These calculated values have been blurred a little, so none is exact

monoclinic HfO2 (P21/c), Sc_Hf-H_i pair; approximate HSE06; association energy for Sc_Hf(0) + H_i(+1) → Sc_Hf–H_i(+1): -0.03 eV